Estimates, from a fitted model

ML-estimated Vickers hardness H_V [GPa]:
YCoS (Pbca, No. 61), 5.8
Ba₂Cd₂Ga₅Rh, 3.06